Surrogate-model predictions

Al (111) (Fm-3m) on a Rb₂Se (111) (Fm-3m) substrate by estimated r2SCAN+rVV10 (remark: this method failed a lab check: work of separation) -> work of separation (WoS) 0.27 J/m^2
P-3m1 Co2AlSi2(01-11) on I4/mmm Ba2PbO4(001) by estimated r2SCAN+rVV10 (remark: this method failed a lab check: work of separation) -> work of separation (WoS) 1.46 J/m^2